Estimates from a network trained on simulations.

[ML-r2SCAN] tetragonal intermetallic SrLaPt in P4/mmm: ω_p = 3.39 eV
[ML-r2SCAN] monoclinic BiSc4SbS2 in P2/m: ω_p = 3.35 eV
[ML-r2SCAN] tetragonal intermetallic Ba2Au3In4Bi in P-4m2: ω_p = 3.76 eV
[ML-PBEsol, from the Fermi surface] orthorhombic intermetallic SnNi2PdBe2 in Cmmm: ⟨ħω_p⟩ = 5.42 eV
[ML-r2SCAN+rVV10] orthorhombic hafnium manganese antimonide (HfMnSb) in Pnma: ω_p = 1.88 eV
[ML-r2SCAN] orthorhombic molybdenum manganese nickel phosphide (MoMnNi2P4) in Pmm2: ω_p = 2.57 eV
[ML-r2SCAN] orthorhombic zirconium manganese boride (Zr2Mn5B4) in Fmmm: ω_p = 2.62 eV
[ML-r2SCAN, from the Fermi surface] Dy4Rh7Ge6 in Im-3m: ⟨ħω_p⟩ = 2.76 eV
[ML-r2SCAN] orthorhombic intermetallic La5AlCu6 in Cmmm: ω_p = 3.46 eV
[ML-r2SCAN] tetragonal intermetallic Nb3Fe8Al in P4/mbm: ω_p = 2.53 eV
[ML-r2SCAN] rhombohedral intermetallic La2Ni2Co15 in R-3m: ω_p = 3.16 eV
[ML-r2SCAN] monoclinic Zr4NPC2 in Pc: ω_p = 3.44 eV